Properties predicted by machine learning for possibly hypothetical materials:

Q: What does ML-r2SCAN+U give for monoclinic Na6Co4O9Cl in No. 8 (remark: without LO-TO splitting)?
A: The maximum zone-center phonon frequency (no LO-TO splitting) is 670 cm^-1.

Task: estimate the ML-r2SCAN+rVV10 result for hexagonal RbDy2HgGe4 in No. 186 (remark: without LO-TO splitting).
Answer: maximum zone-center phonon frequency (no LO-TO splitting) 229 cm^-1

Task: estimate the ML-r2SCAN+rVV10 result for tetragonal Rb4HgBr6 in No. 128 (remark: without LO-TO splitting).
Answer: maximum zone-center phonon frequency (no LO-TO splitting) 167 cm^-1

Task: estimate the ML-r2SCAN+U result for monoclinic PdSbO4 in No. 14 (remark: without LO-TO splitting).
Answer: maximum zone-center phonon frequency (no LO-TO splitting) 721 cm^-1

Q: What does ML-DFT-r2SCAN give for orthorhombic Sr2OSe in No. 36 (remark: without LO-TO splitting)?
A: The maximum zone-center phonon frequency (no LO-TO splitting) is 409 cm^-1.

Task: estimate the ML-DFT-r2SCAN result for triclinic HgZnSi2As3P in No. 1 (remark: without LO-TO splitting).
Answer: maximum zone-center phonon frequency (no LO-TO splitting) 442 cm^-1

Q: What does ML-DFT-r2SCAN give for monoclinic ZrNb2C2 in No. 12 (remark: without LO-TO splitting)?
A: The maximum zone-center phonon frequency (no LO-TO splitting) is 671 cm^-1.

Q: What does ML-DFT-r2SCAN give for tetragonal SrCa2Eu6W6O21 in No. 111 (remark: without LO-TO splitting)?
A: The maximum zone-center phonon frequency (no LO-TO splitting) is 767 cm^-1.

Q: What does ML-r2SCAN+U give for triclinic MnB12S11O54 in No. 1 (remark: without LO-TO splitting)?
A: The maximum zone-center phonon frequency (no LO-TO splitting) is 1450 cm^-1.

Task: estimate the ML-DFT-r2SCAN result for rhombohedral Si2O(O2)3 in No. 166 (remark: without LO-TO splitting).
Answer: maximum zone-center phonon frequency (no LO-TO splitting) 1391 cm^-1

Q: What does ML-DFT-r2SCAN give for BaScMnN4 in P21/m (remark: without LO-TO splitting)?
A: The maximum zone-center phonon frequency (no LO-TO splitting) is 941 cm^-1.

Q: What does ML-DFT-r2SCAN give for KC4O3N2H4I in P1 (remark: without LO-TO splitting)?
A: The maximum zone-center phonon frequency (no LO-TO splitting) is 3422 cm^-1.

Q: What does ML-r2SCAN+U give for Y2Pt2O7 in Fd-3m (remark: without LO-TO splitting)?
A: The maximum zone-center phonon frequency (no LO-TO splitting) is 689 cm^-1.

Task: estimate the ML-r2SCAN+U result for monoclinic Rb4V2O7 in No. 12 (remark: without LO-TO splitting).
Answer: maximum zone-center phonon frequency (no LO-TO splitting) 937 cm^-1

Task: estimate the ML-r2SCAN+rVV10 result for rhombohedral Li2BaGe2Te4 in No. 166 (remark: without LO-TO splitting).
Answer: maximum zone-center phonon frequency (no LO-TO splitting) 328 cm^-1

Task: estimate the ML-r2SCANh result for BaAl2(P2O7)2 in P-1 (remark: without LO-TO splitting).
Answer: maximum zone-center phonon frequency (no LO-TO splitting) 1251 cm^-1

Task: estimate the ML-HSEsol result for tetragonal Cu2MgSiTe4 in No. 121 (remark: without LO-TO splitting).
Answer: maximum zone-center phonon frequency (no LO-TO splitting) 365 cm^-1

Task: estimate the ML-DFT-r2SCAN result for cubic PtS2 in No. 225 (remark: without LO-TO splitting).
Answer: maximum zone-center phonon frequency (no LO-TO splitting) 325 cm^-1

Task: estimate the ML-HSEsol result for ZnAl2SnAs4 in I-42m (remark: without LO-TO splitting).
Answer: maximum zone-center phonon frequency (no LO-TO splitting) 365 cm^-1

Q: What does ML-r2SCANh give for Ba3RaTi6Mn4Ge2Te24 in R3m (remark: without LO-TO splitting)?
A: The maximum zone-center phonon frequency (no LO-TO splitting) is 271 cm^-1.

Q: What does ML-DFT-r2SCAN give for orthorhombic MnScInS4 in No. 74 (remark: without LO-TO splitting)?
A: The maximum zone-center phonon frequency (no LO-TO splitting) is 359 cm^-1.

Task: estimate the ML-HSEsol result for monoclinic Eu2CaO2I2 in No. 12 (remark: without LO-TO splitting).
Answer: maximum zone-center phonon frequency (no LO-TO splitting) 500 cm^-1

Q: What does ML-DFT-r2SCAN give for orthorhombic Cs3Ti3Tl3GeF20 in No. 19 (remark: without LO-TO splitting)?
A: The maximum zone-center phonon frequency (no LO-TO splitting) is 665 cm^-1.

Task: estimate the ML-DFT-r2SCAN result for tetragonal Mg3SbAs2Ir3O18 in No. 121 (remark: without LO-TO splitting).
Answer: maximum zone-center phonon frequency (no LO-TO splitting) 797 cm^-1